ML-r²SCAN gives amorphous Zr88Cu7Y5 oxide (remark: a learned potential made the glass) a dielectric constant κ (static) of 23.6.
ML-r²SCAN gives amorphous Se71Sr18Zr11 oxynitride with 50% N (remark: a learned potential made the glass) a dielectric constant κ (static) of 11.5.
ML-r²SCAN gives glassy Al0.58Nb0.42O1.92 (remark: a learned potential made the glass) a dielectric constant κ (static) of 13.9.
ML-r²SCAN gives glassy Si–N (76 at.% Si and 24 at.% N, 2.320 g/cm3) (remark: a learned potential made the glass) a dielectric constant κ (static) of 14.4.